Surrogate-model predictions

{"formula": "P4/mmm Sr2Nb5O9(001) on Pnma CaZrO3(010)", "xc": "estimated r²SCAN+rVV10", "remark": "this method failed a lab check: work of separation", "interface separation energy [J m⁻²]": 2.7}
{"formula": "cubic MgPd (111)/bcc K (110) interface", "xc": "estimated r²SCAN+rVV10", "interface separation energy [J m⁻²]": 1.2}
{"formula": "anti-PbCl2-type Cs2S (100)/rosiaite-type PbSb2O6 (10-12) interface", "xc": "estimated r²SCAN+rVV10", "interface separation energy [J m⁻²]": 1.1}
{"formula": "Hf (0001) on top of Na2O (111)", "xc": "estimated r²SCAN+rVV10", "remark": "this method failed a lab check: a work of adhesion's change between two substrates", "work of interfacial separation per unit area [J m⁻²]": 0.6}